Machine-learning estimates, not calculations

When the Si-terminated caesium chloride-type RuSi(111)/Pd(111) interface is calculated with ML-r2SCAN+rVV10 (remark: this method has passed no lab check, and failed one on pairs that react), the work of interfacial separation per unit area is 4.29 J m-2. When a film of I4/mcm TiSb2(110) on R-3m As(0001) is calculated with ML-r2SCAN+rVV10, the interface separation energy is 0.79 J m-2.